Q: What does ML-HSE06 give for Ti₄Bi₃CaO₁₂ [Pm, monoclinic]?
A: The estimated energy gap is 0.2 eV.

Q: What does ML-HSE06 give for C6H4Cl4GaNSeTe [P-1]?
A: The estimated energy gap is 2.2 eV.

Task: estimate the ML-GW (G0W0 from r2SCAN) result for anti-K2NiF4-type Bi₂Ba₄O.
Answer: estimated energy gap 1.3 eV

Q: What does ML-HSE06 give for C₆H₁₄N₄O₈S₂ [Cc, monoclinic]?
A: The estimated energy gap is 5.1 eV.